# Surrogate-model predictions (not simulated directly)

tetragonal ZrRh2Ir (space group P4/mmm) by ML-DFT-r2SCAN -> shear modulus 137 GPa
monoclinic Li2Ga2Si3Ir2 (space group C2/m) by ML-r2SCAN+rVV10 -> predicted band-gap energy 0.0 eV
tetragonal Ba3SiO5 (space group I4/mcm), Na interstitial, Δμ at the growth limit of lowest defect ΔHf by ML-r2SCAN with HSE06 band edges (remark: further charges may be stable) -> formation energy for EF in the middle of the band gap 2.1 eV
K0.5Ag0.5Ta0.75Nb0.25O3/LaSc0.75In0.25O3 on BaZr0.25Ge0.75O3(001) by an ML model of a dielectric-dependent hybrid with spin–orbit coupling (remark: this method failed a lab check) -> valence band lineup (first layer measured from the second layer) 0.3 eV
cubic PaAu2Sn(331) surface (space group Fm-3m) by ML-DFT-PBEsol -> work function Φ 4.3 eV
Sr7Al3N2 (space group Cmmm) by ML-DFT-r2SCAN -> electron-phonon resistivity at 300 K 84 micro-ohm cm
rhombohedral Ga3AgAsPt29 (space group R-3m) by ML-DFT-r2SCAN -> shear modulus 58 GPa
a-SiO2/(Dy,C)Ox/a-HfO2 (Dy:C = 75:25 in the interlayer) by ML-DFT-r2SCAN (remark: a learned potential made the glass; this method failed a lab check; the HfO2 is largely crystalline) -> threshold voltage shift ΔVth -0.38 V